Estimated by a model fitted to DFT

When Fm-3m Cu(100) on Pnma GeSe(100) is calculated with ML-estimated r2SCAN+rVV10 (remark: this method failed a lab check: work of separation), the work of separation is 1.27 J/m². We ran ML-estimated r2SCAN+rVV10 on the tetragonal V5Si3(110)/antifluorite Mg2Si(110) interface (remark: this method failed a lab check: work of separation) and found that its work of separation is 2.44 J/m².